compound, symmetry, case, theory, remark, charge-state transition level (0/1-) referenced to the VBM [eV]
AgIn2AsS2, "I-4m2, #119", O on the As site, ML-DFT-HSE06, further charges may be stable, 0.93
SrCaZnAsP, "Cmc21, #36", P-on-Ca antisite defect, ML-DFT-HSE06, further charges may be stable, 0.88
AuAsO4, "C2/c, #15", C on the As site, ML-DFT-HSE06, further charges may be stable, 1.52
Ag2In2Te3Se, P-1, Mg on In's site, ML-DFT-HSE06, further charges may be stable, 0.04
Cu2FeSiSeS3, "Cm, #8", Fe vacancy, ML-DD-RSH-CAM, further charges may be stable, 0.94
ZnAs2, P21/c, Sb on As's site, ML-r²SCAN with HSE06 band edges, further charges may be stable, 0.96
C20H19N, "P-1, #2", N self-interstitial, ML-DFT-HSE06, further charges may be stable, 2.76
AgCd2InSe4, I-42m, Li on Cd's site, ML-DFT-HSE06, further charges may be stable, 0.04
Sr6Y2Ga4O15, "C2, #5", Eu on the Y site, ML-DFT-HSE06, further charges may be stable, 4.27
Al4Se3, "Pnnm, #58", Al vacancy, ML-r²SCAN+rVV10 with HSE06 band edges, further charges may be stable, 0.19
Ag2MgSnS4, "I-4, #82", Cr on the Mg site, ML-r²SCAN with HSE06 band edges, further charges may be stable, 2.04
Hg3BeTe4, "P2/c, #13", Hg-on-Te antisite defect, ML-r²SCAN+rVV10 with HSE06 band edges, further charges may be stable, 0.76
alpha-hafnium tungstate, -, Nb on the Hf site, ML-DFT-HSE06, further charges may be stable, 4.49
NiAl2O5, "C2/m, #12", O vacancy, ML-DD-RSH-CAM, further charges may be stable, 3.20
RuMo2Se4, "P-1, #2", Sb on the Se site, ML-r²SCAN with HSE06 band edges, further charges may be stable, 0.25
KHoBeTe3, Cmcm, K vacancy, ML-DD-RSH-CAM, further charges may be stable; 4f levels left out, 0.00